Machine-learning estimates (not simulated directly)

Formula & Space group & System & Functional & Remark & Result \\
\hline
crystalline HfMoC2 on amorphous Al2O3 & - & - & ML-r²SCAN & a learned potential made the glass & unrelaxed work of separation 1.42 J/m² \\
KBaCaH3S & P4/nmm & - & ML-HSEsol & - & predicted band gap 3.60 eV \\
K2FeGeO4 & I-4, tetragonal & - & ML-r2SCAN+U & - & mean electron mass 0.46 electron masses \\
amorphous Zr0.8Ta0.2O2.1 on Ga2AsP & - & - & ML-r2SCAN with hybrid band edges & a learned potential made the glass; this method failed a lab check & electron barrier 1.03 eV \\
Ba0.5Pb0.5SnO3/PbSn0.5Ti0.5O3 on SrZr0.5Ti0.5O3(001) & - & - & an ML model of a dielectric-dependent hybrid with spin–orbit coupling & this method failed a lab check & electron barrier from the first layer into the second 0.80 eV \\
Ta2Ni on CdSe(0001) & - & - & ML-r2SCAN with HSE06 band edges & this method failed a lab check & electron barrier -0.45 eV \\
amorphous gallium-germanium-selenium (45 at.% Ga, 28 at.% Ge and 27 at.% Se) & - & - & ML-r²SCAN & a learned potential made the glass & static dielectric constant 17.7 \\
BaTiO3/Sr0.5Pb0.5Zr0.25Sn0.75O3 heterojunction, strained to LaScO3 (001) & - & - & an ML model of a dielectric-dependent hybrid with spin–orbit coupling & this method failed a lab check & electron barrier from the first layer into the second 1.40 eV \\
P6/mmm ScB2 (0001) grown on I4/mmm In (101) & - & - & ML-r2SCAN+rVV10 & this method failed a lab check & work of separation 2.73 J/m² \\
IrIn3 & I-4 & (101) surface & ML-r²SCAN & - & surface energy 0.85 J/m² \\
RuAl(110) on HfN(001) (rock salt structure) & - & - & ML-r2SCAN+rVV10 & this method failed a lab check & work of separation 3.48 J/m² \\
Mg(0001) on MoN(10−11) (δ-MoN structure) & - & - & ML-r2SCAN+rVV10 & this method failed a lab check & work of separation 2.41 J/m² \\
NaB4S3O8 & C2, monoclinic & T/K = 300 & ML-r²SCAN & - & isotopically pure lattice thermal conductivity 1.77 W/(m K) \\
Nb (110) contact to α-In2Se3 monolayer (tetrahedral In down) & - & - & ML-r2SCAN+rVV10 & - & unrelaxed work of separation 5.50 J/m² \\
CsAuIn2S4(10-12) & P-3m1, trigonal & - & ML-r2SCAN+rVV10 & - & ionization potential 4.95 eV \\
Rb2LiInF6 & Fm-3m, cubic & - & ML-r2SCAN+rVV10 & without LO-TO splitting & top optical phonon 500 cm⁻¹ \\
graphite contact to BiOI monolayer & - & - & ML-r2SCAN+rVV10 with HSE06 band edges & this method failed a lab check & electron barrier -0.15 eV \\
non-crystalline AlSiO$_x$N$_y$ (Al:Si = 93:7, O:N = 72:28) & - & - & ML-r2SCAN+rVV10 & a learned potential made the glass & Young's modulus 182 GPa \\
R-3m KYS2 (0001)/P63mc GaN (11-20) & - & - & ML-r2SCAN+rVV10 with HSE06 band edges & - & valence offset (film less substrate) 2.62 eV \\
Mn7Al6B28(21-31) & P6/m, hexagonal & - & ML-r²SCAN & - & work function 4.63 eV \\
Li8MgGa2CuS8 & R-3c, rhombohedral & - & ML-r²SCAN & - & bulk modulus 50.6 GPa \\
AlAs0.5P0.5/AlAs0.0625Sb0.9375 on Ge(110) & - & - & ML-HSE06 with spin–orbit coupling & this method failed a lab check & electron barrier from the first layer into the second -0.16 eV \\
Ga2Cu3Ge3Ru8 & Pmmm, orthorhombic & - & ML-r²SCAN & - & predicted band gap 0.00 eV \\
TmZr2Ge2Ru2 & R3m & - & ML-PBEsol with spin–orbit coupling & - & resistivity at 300 K 100 μΩ cm \\
K4TlI5 & Immm & - & ML-HSE & - & predicted band gap 4.00 eV \\
FeNi4Al2In & P4/mmm & - & ML-r²SCAN & - & bulk modulus 167 GPa \\
Cs3Mg2TaO6 & Fddd, orthorhombic & - & ML-r²SCAN & without LO-TO splitting & top optical phonon 750 cm⁻¹ \\
KSi3As2P & Pbam, orthorhombic & K(As) defect & ML-r2SCAN with HSE06 band edges & further charges may be stable & transition level above valence band (+1/0) 0.48 eV \\
Cs3TiMo2I2Cl10 & P-1, triclinic & - & ML-HSE & - & electronic permittivity 3.35 \\
InVO4 & Cmcm, orthorhombic & Co(In) defect & ML-r2SCAN with HSE06 band edges & further charges may be stable & transition level above valence band (0/-1) 2.48 eV \\
HfZr14Ti & Amm2, orthorhombic & - & ML-r²SCAN & - & energy of formation 0.07 eV per atom \\
Co13Sn3 & Pm-3m, cubic & one cobalt and one tin atom with their lattice sites swapped, charge: 0 & ML-r²SCAN & - & energy to exchange two nearby atoms 0.26 eV \\